Ge0.17Te0.28S0.55 glass was studied in ML-r²SCAN (remark: a learned potential made the glass), where its static relative permittivity equals 11.2.